Task: estimate the ML-HSE06 + SOC result for Cd0.4375Zn0.5625Se/Hg0.375Mg0.625S0.8125Te0.1875 on InP(110) (remark: this method failed a lab check).
Answer: electron barrier from the first layer into the second -0.09 eV

Task: estimate the ML-HSE06 + SOC result for Ge/Zn0.8125Mg0.1875S0.875Te0.125 on GaAs(001) (remark: this method failed a lab check).
Answer: electron barrier from the first layer into the second 0.15 eV

Q: What does ML-HSE06 + SOC give for Ga0.0625Al0.9375As/AlP0.6875As0.3125 on GaAs(001) (remark: this method failed a lab check)?
A: The electron barrier from the first layer into the second is -0.36 eV.

Q: What does ML-HSE06 + SOC give for GaSb0.125As0.875/MgS on Hg0.5625Zn0.4375S(110) (remark: this method failed a lab check)?
A: The electron barrier from the first layer into the second is 0.59 eV.

Q: What does ML-HSE06 + SOC give for In0.5625Al0.4375As0.4375P0.5625/In0.3125Al0.6875As0.8125Sb0.1875 on GaSb(001) (remark: this method failed a lab check)?
A: The electron barrier from the first layer into the second is 0.12 eV.

Task: estimate the ML-HSE06 + SOC result for GaAs/In0.625Al0.1875Ga0.1875P on Al0.375Ga0.625As(001) (remark: this method failed a lab check).
Answer: electron barrier from the first layer into the second 0.20 eV

Q: What does ML-HSE06 + SOC give for Si0.375Ge0.53125Sn0.09375/Ge0.5625Si0.4375 on Si0.75Ge0.25(001) (remark: this method failed a lab check)?
A: The electron barrier from the first layer into the second is 0.03 eV.

Q: What does ML-HSE06 + SOC give for In0.3125Ga0.6875As0.375Sb0.625/AlSb on GaSb(001) (remark: this method failed a lab check)?
A: The electron barrier from the first layer into the second is 0.91 eV.

Task: estimate the ML-HSE06 + SOC result for Ga0.6875In0.3125As/Al0.3125In0.6875P on In0.25Al0.75As(001) (remark: this method failed a lab check).
Answer: electron barrier from the first layer into the second 0.66 eV

Q: What does ML-HSE06 + SOC give for ZnS0.0625Te0.9375/In0.25Al0.5625Ga0.1875As on InP(001) (remark: this method failed a lab check)?
A: The electron barrier from the first layer into the second is -0.67 eV.

Task: estimate the ML-HSE06 + SOC result for Hg0.6875Cd0.3125Te/Hg0.25Cd0.625Mg0.125Te on CdTe(001) (remark: this method failed a lab check).
Answer: electron barrier from the first layer into the second 0.61 eV

Q: What does ML-HSE06 + SOC give for Ga0.4375In0.5625As/In0.4375Al0.5625As0.9375Sb0.0625 on InP(001) (remark: this method failed a lab check)?
A: The electron barrier from the first layer into the second is 0.59 eV.